ML-r²SCAN+rVV10 gives CsBaVTe4 (#62) a first moment of the normalized phonon density of states of 103 cm⁻¹.
ML-r²SCAN+rVV10 gives Cs6Al3Ge3Te4S11 (P21/c) a first moment of the normalized phonon density of states of 173 cm⁻¹.
ML-DFT (r2SCAN) predicts that BaNiB2O5 (C2) has a first moment of the normalized phonon density of states of 512 cm⁻¹.
ML-r²SCAN+U predicts that PdCoAgO<sub>4</sub> (Imma, No. 74) has a first moment of the normalized phonon density of states of 381 cm⁻¹.